Machine-learning estimates, not calculations

ML-estimated r2SCAN+rVV10 predicts that an I4/mmm Y2BiO2 (101)/Fm-3m PbTe (110) stack (remark: this method failed a lab check: work of separation) has a work of separation of 0.74 J/m².
ML-estimated r2SCAN+rVV10 gives Fd-3m C(111) on Pnnm OsSb2(010) a work of separation of 3.1 J/m².
ML-estimated r2SCAN+rVV10 gives Hf(0001) on CaMoO4(112) (scheelite structure) (remark: this method failed a lab check: a work of adhesion's change between two substrates) a work of separation of 2.97 J/m².
ML-estimated r2SCAN+rVV10 predicts that a P63/mmc Tm (0001)/I4/mcm RbN3 (100) stack (remark: this method failed a lab check: work of separation) has a work of separation of 1.39 J/m².